Approximate values from a learned model (not first-principles results):

When Rb₅AuBr₄ (rubidium gold bromide) (I4/mmm) is calculated with ML-r2SCAN+SOC, the valence spin splitting is 0.00 meV.
We ran ML-GW (G0W0@r2SCAN) on RbBaCO₃Cl (P-6m2) and found that its predicted least direct gap with spin-orbit coupling is 7.37 eV.
When AgMg₂InS₄ (silver magnesium indium sulfide) (I-42m) is calculated with ML-r2SCAN+rVV10 and r2SCAN, the strongest infrared line is 331 cm-1.
We ran ML-r2SCAN on Ti₈Mn₁₃Sb₃ (titanium manganese antimonide) (C2/m) and found that its density is 6.47 g/cm³.